Rough figures, taken from calculations and perturbed at random

{"formula": "monoclinic hafnium oxide", "sg": "No. 14", "case": "complex of a vacant oxygen site and a sulfur substitutional on oxygen (Va_O–S_O)", "xc": "approximate HSE06", "remark": "a level of S_O–v_O may be missing", "binding energy for S_O[0] + Va_O[0] -> (S_O–Va_O)[0] (positive means attraction) [eV]": 0.11}
{"formula": "monoclinic zirconia", "sg": "No. 14", "case": "complex of a strontium substitutional on zirconium and a nitrogen substitutional on oxygen (Sr_Zr–N_O)", "xc": "approximate HSE06", "remark": "N_O–Sr_Zr(0) has rearranged away from the named sites; the host may rearrange around N_O–Sr_Zr(0)", "(2+/0) charge transition level above the VBM [eV]": 1.75}
{"formula": "Al2O3 (alumina)", "sg": "No. 12", "case": "gallium diffusing interstitially, θ-phase, q = +3", "xc": "approximate r2SCAN", "[0 1 0] migration barrier [eV]": 0.77}
{"formula": "3C-silicon carbide", "case": "complex of a vacant silicon site and an aluminum substitutional on silicon (Va_Si–Al_Si)", "xc": "approximate HSE06", "remark": "Al_Si–v_Si(-1) can rearrange into a lower defect; Al_Si–v_Si can rearrange into a lower defect", "(-/2-) charge transition level below the CBM [eV]": 0}
{"formula": "alpha-gallium nitride", "case": "complex of a vacant gallium site and a scandium substitutional on gallium (Va_Ga–Sc_Ga)", "xc": "approximate HSE06", "remark": "Sc_Ga–v_Ga can rearrange into a lower defect", "(+/0) charge transition level above the VBM [eV]": 0.88}